A fitted model's guesses (not calculations).

| crystal | functional | remark | electron barrier from the first layer into the second [eV] |
|---|---|---|---|
| interface of InxAl1−xAs (x = 0.25) with Al0.25Ga0.75As0.5625Sb0.4375, (110) orientation, at the in-plane lattice constant of AlAs | ML-HSE06 with spin–orbit coupling | this method failed a lab check | 0.10 |
| interface of InxAl1−xP (x = 0.9375) with InAs1−xPx (x = 0.5625), (110) orientation, at the in-plane lattice constant of InAs0.3125P0.6875 | ML-HSE06 with spin–orbit coupling | this method failed a lab check | -0.18 |